In(TiO3)(OH) [P-1], Si on O's site, in the growth that favours it most; ML-r²SCAN with HSE06 band edges (remark: further charges may be stable); defect formation energy with E_F halfway between the VBM and CBM 5.01 eV
P63/mmc strontium(0001)/P-4m2 InGaP2(100) [zincblende (110)] junction; ML-r²SCAN+rVV10 (remark: this method failed a lab check); separation work 1.63 J/m2